# Learned estimates of DFT results for materials that may not exist (not calculations)

ML-r2SCAN run on orthorhombic barium metasilicate(010) surface, from the bulk band edges finished: VBM depth below vacuum = 6.0 eV
ML-r2SCAN+rVV10 with HSE06 band edges run on Ce (001) on top of Ga2O3 (100) (β-gallia type) finished: n-type barrier height = 0.0 eV